Machine-learning estimates, not calculations

monoclinic HfO2 (space group P2_1/c), fluorine in an interstitial position complexed with manganese substituting for hafnium (F_i–Mn_Hf) / surrogate DFT-HSE06 (remark: shallow levels aren't counted) / trap depth Ec − Et (-3/-4) 0.47 eV
3C-SiC (space group F-43m), Bi on Si's site next to interstitial H / ML-estimated DFT-HSE06 / binding energy Eb for Fermi energy at the conduction band edge (positive means attraction) 0.75 eV
θ-Al2O3, zirconium substituting for aluminum complexed with antimony substituting for aluminum (Zr_Al–Sb_Al) / surrogate DFT-HSE06 / binding energy Eb for Sb_Al⁰ + Zr_Al⁻¹ ⇌ (Sb_Al–Zr_Al)⁻¹ (positive means attraction) 1.15 eV
wurtzite AlN (space group P63mc), Te on N's site next to Zr on Al's site / ML-predicted DFT-HSE06 / binding energy Eb for neutral defects (positive means attraction) 1.63 eV